Estimated by a model fitted to DFT

Compound, System, Method, Association energy for v_Hf(-4) + K_i(+1) → v_Hf–K_i(-3) [eV]
monoclinic HfO2, K interstitial with a single Hf vacancy as its nearest neighbour, ML-predicted HSE06, 3.35